Properties predicted by machine learning for real and hypothetical materials (not first-principles results).

With ML-r2SCAN, we obtain for Ac4In4GaCu2PtSe16 (P-42m, tetragonal) a max. piezo charge constant d (shear mode) of 14.5 pC/N.
Calculations on gallium tantalate (I41md, tetragonal) with ML-r2SCAN yield a max. piezo charge constant d (shear mode) of 5.8 pC/N.
With ML-r2SCAN, we obtain for Ca2BeSi2O7 (P-421m) a max. piezo charge constant d (shear mode) of 6.5 pC/N.
With ML-r2SCAN+rVV10 and r2SCAN, we obtain for SrAg2SiSe3S (P1, triclinic) a max. piezo charge constant d (shear mode) of 16.7 pC/N.
With ML-r2SCAN+rVV10 and r2SCAN, we obtain for ordered Mg0.75Hg0.25S (P-43m, cubic) a max. piezo charge constant d (shear mode) of 12.6 pC/N.
With ML-r2SCAN and HSE06, we obtain for Cu2InAlS4 (I-42m) a max. piezo charge constant d (shear mode) of 6.0 pC/N.
Calculations on Cd2La2O5 (R3m) with ML-r2SCAN yield a max. piezo charge constant d (shear mode) of 8.4 pC/N.
Calculations on ordered Si2.25Ge0.75N4 (Amm2, orthorhombic) with ML-r2SCAN yield a max. piezo charge constant d (shear mode) of 1.39 pC/N.
Calculations on Mg4CaS5 (R3m) with ML-r2SCAN yield a max. piezo charge constant d (shear mode) of 12.2 pC/N.
With ML-r2SCAN+rVV10 and r2SCAN, we obtain for InPbAsS (P3m1, trigonal) a max. piezo charge constant d (shear mode) of 27.9 pC/N.
With ML-r2SCAN, we obtain for Ag3(SeO4)F (P-43m, cubic) a max. piezo charge constant d (shear mode) of 88 pC/N.
Calculations on DySbO4 (I41md, tetragonal) with ML-r2SCAN yield a max. piezo charge constant d (shear mode) of 1.46 pC/N.
Calculations on Pb2TiO(SeO3)2ClF (P21, monoclinic) with ML-r2SCAN yield a max. piezo charge constant d (shear mode) of 20.6 pC/N.
With ML-r2SCAN, we obtain for Y3BS6 (Cmc21, orthorhombic) a max. piezo charge constant d (shear mode) of 4.2 pC/N.
Calculations on ordered ZnSiAs1.5P0.5 (C2, monoclinic) with ML-r2SCAN yield a max. piezo charge constant d (shear mode) of 2.05 pC/N.
Calculations on rubidium perchlorate (F-43m, cubic) with ML-r2SCAN yield a max. piezo charge constant d (shear mode) of 5.8 pC/N.
With ML-r2SCAN, we obtain for ordered Ta0.25Nb0.75AlO4 (R3m, rhombohedral) a max. piezo charge constant d (shear mode) of 13.5 pC/N.
With ML-r2SCAN, we obtain for Li3(SO4)F (P-43m, cubic) a max. piezo charge constant d (shear mode) of 11.5 pC/N.
Calculations on RaSi2Mo2O10 (Pc, monoclinic) with ML-r2SCAN+U and PBEsol+U yield a max. piezo charge constant d (shear mode) of 7.1 pC/N.
With ML-r2SCAN, we obtain for aluminum niobate (I41md, tetragonal) a max. piezo charge constant d (shear mode) of 8.9 pC/N.
Calculations on Ca3Al7Ga7Te9SeS7 (R3m, rhombohedral) with ML-r2SCAN yield a max. piezo charge constant d (shear mode) of 4.7 pC/N.
With ML-r2SCAN+rVV10 and r2SCAN, we obtain for Al2Se2O (Imm2) a max. piezo charge constant d (shear mode) of 11.2 pC/N.
With ML-r2SCAN, we obtain for Ag2Ir2TiS4 (I-42m, tetragonal) a max. piezo charge constant d (shear mode) of 12.0 pC/N.
Calculations on Mg2Be3CdTe6 (C2221) with ML-r2SCAN+rVV10 and r2SCAN yield a max. piezo charge constant d (shear mode) of 2.29 pC/N.
Calculations on Cu2ZrCl8 (I222, orthorhombic) with ML-r2SCAN and HSE06 yield a max. piezo charge constant d (shear mode) of 3.9 pC/N.
Calculations on W3MoSe2S6 (P-6m2) with ML-r2SCAN+rVV10 and r2SCAN yield a max. piezo charge constant d (shear mode) of 0.52 pC/N.
With ML-r2SCAN, we obtain for BaBe2Ti2O7 (Imm2, orthorhombic) a max. piezo charge constant d (shear mode) of 23.4 pC/N.
With ML-r2SCAN, we obtain for Cr4Ga4FeSn7F40 (C2, monoclinic) a max. piezo charge constant d (shear mode) of 14.8 pC/N.
With ML-r2SCAN, we obtain for BaSc(BO3)F2 (P-62c) a max. piezo charge constant d (shear mode) of 5.1 pC/N.
With ML-r2SCAN, we obtain for KNiUO6 (P312, trigonal) a max. piezo charge constant d (shear mode) of 11.1 pC/N.
With ML-r2SCAN, we obtain for KNiF5 (P212121, orthorhombic) a max. piezo charge constant d (shear mode) of 3.6 pC/N.